Calculated results with some random noise added

compound & space group & case & method & remark & result \\
\hline
monoclinic HfO2 & P21/c & Ba on Hf's site next to Ba on Hf's site & approximate HSE06 & a lower state of Ba_Hf–Ba_Hf(+1) may be missing & (0/1+) donor level above the valence band 1.51 eV \\
GaN (gallium(III) nitride) & - & calcium incorporated on the gallium sublattice adjacent to a gallium vacancy defect & approximate HSE06 & Ca_Ga–v_Ga(+1) can rearrange into a lower defect; the host may rearrange around Ca_Ga–v_Ga(+1); Ca_Ga–v_Ga can rearrange into a lower defect & pairing energy (> 0 is attractive) for (Ca_Ga–Vac_Ga)¹⁺ from Ca_Ga⁰ + Vac_Ga¹⁺ 2.31 eV \\
β-silicon carbide & - & oxygen incorporated on the carbon sublattice adjacent to oxygen incorporated on the carbon sublattice & approximate HSE06 & - & pairing energy (> 0 is attractive) for (O_C–O_C)²⁺ from O_C¹⁺ + O_C¹⁺ 1.04 eV \\
anatase titania & No. 141 & migration of the Ge_Ti–Vac_Ti pair, q = -4 & approximate HSE06 & The r2SCAN search in 96 sites also met a path whose top is at only about 2.0 eV & migration energy for two-dimensional diffusion in the (1 0 -1) plane 2.23 eV \\
cubic C (carbon) & No. 227 & substitutional magnesium adjacent to substitutional phosphorus & approximate HSE06 & - & pairing energy (> 0 is attractive) for (Mg_C–P_C)¹⁻ from Mg_C²⁻ + P_C¹⁺ 1.36 eV \\
HfZrO4 & Pc & O vacancy, an ordered alloy & approximate HSE06 & - & (2-/1-) double acceptor level above the valence band 5.11 eV \\
cubic scandium(III) oxide & No. 206 & aluminum incorporated on the scandium sublattice adjacent to a hydrogen interstitial defect & approximate HSE06 & - & pairing energy (> 0 is attractive) for (Al_Sc–H_i)¹⁺ from Al_Sc⁰ + H_i¹⁺ 0.64 eV \\
monoclinic InGaZnO4 (IGZO) & No. 10 & nitrogen incorporated on the oxygen sublattice adjacent to a zinc vacancy defect, chemically ordered alloy & approximate HSE06 & N_O–v_Zn(+3) can rearrange into a lower defect; the host may rearrange around N_O–v_Zn(+3); N_O–v_Zn can rearrange into a lower defect; N_O(+4) may not be converged & pairing energy (> 0 is attractive) for (N_O–Vac_Zn)³⁺ from N_O⁴⁺ + Vac_Zn¹⁻ 5.39 eV \\
alpha-quartz SiO2 & P3221 & B on Si's site next to interstitial K & approximate HSE06 & - & pairing energy (> 0 is attractive) for (B_Si–K_i)¹⁺ from B_Si⁰ + K_i¹⁺ 0.73 eV \\
m-zirconium oxide & - & nitrogen incorporated on the oxygen sublattice adjacent to scandium incorporated on the zirconium sublattice & approximate HSE06 & - & pairing energy (> 0 is attractive) for (N_O–Sc_Zr)²⁻ from N_O¹⁻ + Sc_Zr¹⁻ -0.07 eV \\
hexagonal boron nitride & - & beryllium incorporated on the boron sublattice adjacent to a boron vacancy defect & approximate HSE06 & Be_B–v_B(0) can rearrange into a lower defect; Be_B–v_B(0) has rearranged away from the named sites; Be_B–v_B can rearrange into a lower defect; v_B can rearrange into a lower defect & pairing energy (> 0 is attractive) for neutral pair from neutral constituents 1.87 eV \\
HfSiO4 & I41/amd & Y on Hf's site next to a vacancy of O & approximate HSE06 & - & pairing energy (> 0 is attractive) for (Y_Hf–Vac_O)³⁻ from Y_Hf¹⁻ + Vac_O²⁻ -1.23 eV \\